Estimates, from a fitted model

# ML-estimated volume per atom [Å³]; ML-estimated formation enthalpy [eV/atom]
Th2In5Au3: 23.1 -0.53
CsUP2O9: 16.35 -2.81